ML-r2SCAN gives the (0 0 1) surface plane of TiSc₃N₃ (space group #8) a surface energy of 1.98 J/m2.
ML-r2SCAN gives the (3 1 -1) surface plane of NpBa₂Li₂S₅ (space group #12) a surface energy of 0.47 J/m2.